Approximate values from a learned model for real and hypothetical materials (not calculations):

triclinic Si3GeTeO10 (P-1)
functional: ML-r2SCAN+D4
bulk elastic modulus: 50.8 GPa